Surrogate-model predictions

4H-carborundum, diffusion of interstitial S, doubly negative by ML-estimated r2SCAN => migration barrier 1.49 eV